Machine-learning estimates (not first-principles results)

When Cm ScAl$_3$N$_4$(010) [wurtzite (11-20)]/P$\bar{3}$m1 Sm$_2$O$_2$Se(01$\bar{1}$1), lattice match 2 is calculated with ML-r2SCAN+rVV10 with HSE06 band edges (remark: 4f levels left out), the VBO (ScAl$_3$N$_4$ − Sm$_2$O$_2$Se) is -0.87 eV.

We ran ML-r2SCAN+U and HSE06 on rhombohedral HgNi(SeO$_4$)$_2$ in R$\bar{3}$ and found that its total (electronic + ionic) dielectric constant is 9.5.